Tl$_2$BeIn$_4$F$_8$ in P$\bar{4}$n2, #118; ML-HSE06; estimated band gap: 2.3 eV
In$_{12}$Bi$_3$Sn in P4/mmm, #123; ML-HSE06; estimated band gap: 0.0 eV
BaLa$_{12}$Sn$_2$PdO$_{24}$ in R$\bar{3}$, #148; ML-HSE06; estimated band gap: 3.2 eV
scandium zirconate in P$\bar{1}$, #2; ML-HSE06; estimated band gap: 5.8 eV
Cs$_3$KMn$_2$Br$_8$ in P$\bar{3}$m1, #164; ML-HSE06; estimated band gap: 4.8 eV
MgTiV$_2$O$_8$ in P$\bar{1}$, #2; ML-HSE06; estimated band gap: 3.8 eV
C16H20I2PMnN6O2 in P-1; ML-HSE06; estimated band gap: 2.8 eV
Ni$_4$RuCu in C2/m, #12; ML-HSE06; estimated band gap: 0.0 eV